Task: estimate the ML-r²SCAN result for Zr8SnSi7 (Cm).
Answer: predicted energy gap 0.00 eV

Task: estimate the ML-r²SCAN result for the (111) face of Mg4Nd2CaTe4Se2 (No. 115).
Answer: surface formation energy 0.48 J/m2

Task: estimate the ML-r2SCAN+rVV10 with HSE06 band edges result for YNiBi(100) [F-43m] with a CuGaSe2(110) [I-42d] overlayer.
Answer: hole barrier from the film into the substrate -0.91 eV

Q: What does ML-HSE06 give for a phosphorus-site vacancy in PdFr2P2 (No. 63) (remark: further charges may be stable)?
A: The (−/0) acceptor level above the valence band is 1.40 eV.

Task: estimate the ML-r²SCAN result for N on C's site in SiC (F-43m) (remark: further charges may be stable).
Answer: (0/+) donor level above the valence band 2.18 eV

Q: What does ML-r²SCAN give for Ti3Pb4TeO13 (No. 160)?
A: The shear elastic modulus is 67 GPa.

Task: estimate the ML-r²SCAN result for dilute-limit Hf incorporation in Pd (No. 225).
Answer: heat of solution with respect to the pure elemental solute -3.78 eV

Q: What does ML-r2SCAN+rVV10 give for C11K13Cl2N3OPt (No. 2)?
A: The electron effective mass is 2.01 m_0.

Q: What does ML-HSE06 with spin-orbit coupling where it matters, averaged at 300 K, over all directions give for Si2GeH20C8S4 (P-1)?
A: The HSE06 mean hole effective mass mh* is 6.0 m_0.

Q: What does ML-r2SCAN+rVV10 with HSE06 band edges give for the Co(10-10) [P63/mmc]/Bi2Se3(0001) [R-3m] interface (remark: this method failed a lab check)?
A: The n-type barrier height is -0.65 eV.

Task: estimate the ML-r2SCAN+rVV10 with HSE06 band edges result for Sr3P2O8(0001) [R-3m] with a BaSiO3(001) [P212121] overlayer.
Answer: hole barrier from the film into the substrate -0.07 eV

Q: What does ML-r2SCAN+rVV10 give for bilayer AgSe2Cl (remark: this method failed a lab check)?
A: The work of separation W_sep is 0.304 J/m2.